| Crystal | Symmetry | Functional | Remark | Result |
|---|---|---|---|---|
| TiInGa7P11N6 | Cm | ML-DFT-r2SCAN | - | electronic permittivity by r2SCAN 9.2 |
| AlxGa1−xAs (x = 0.75)/Al0.8125Ga0.1875As0.75Sb0.25 interface (substrate: GaAs(001)) | - | ML-HSE06 with spin–orbit coupling | this method failed a lab check | electron barrier from the first layer into the second -0.10 eV |